orthorhombic copper sulfate [Pnma] was studied in ML-r2SCAN+U, where its estimated least direct gap equals 2.14 eV.

Within ML-r²SCAN, La3Mg3Ir2Pd [P-62m] is found to have an interband ε2 (0.75 eV) of 56.